- SmKP2S7 (P21/c): ML-r²SCAN bulk modulus 21.9 GPa
- amorphous Ba57Si25Al18 oxide: ML-r2SCAN with HSE06's shift (remark: a learned potential made the glass; this method failed a lab check) predicted band gap energy by the Tauc method 5.15 eV
- VZn3 on GaN(000-1): ML-r2SCAN with HSE06 band edges (remark: this method failed a lab check) electron barrier height 1.64 eV
- Si0.54Al0.25Y0.21OxNy glass (N/(N+O) = 0.32): ML-r²SCAN (remark: a learned potential made the glass) energy of formation -2.50 eV/atom
- Zr5SiBi3 (P63/mcm): ML-r²SCAN plasma energy 2.49 eV
- AlNbRu2 (P4/mmm), neutral Nb vacancy (V_{Nb}), in the niobium-rich limit: ML-r²SCAN ΔEf 2.87 eV
- Na2Mg5Si4O14 (P-1): ML-HSE06 predicted electronic band gap 6.47 eV
- amorphous Ag41Zn35In24 oxide: ML-r2SCAN+rVV10 (remark: a learned potential made the glass) density (d) 6.72 g/cc
- monolayer GaTe contacted by WSi2 (110): ML-r2SCAN+rVV10 with HSE06 band edges (remark: this method failed a lab check) electron barrier height 0.52 eV
- LaBaSi4N7 (P63mc), neutral Si vacancy (V_{Si}), in the silicon-rich limit: ML-r²SCAN ΔEf 7.88 eV
- tetragonal CdZnTe2 (100) [zincblende (110)]/half-Heusler HoNiSb (110) interface: ML-r2SCAN+rVV10 with HSE06 band edges (remark: 4f levels left out) valence band lineup (CdZnTe2 measured from HoNiSb) -1.04 eV
- Cs2Ca2W3O12 (P213): ML-r2SCAN+U bulk modulus 32.3 GPa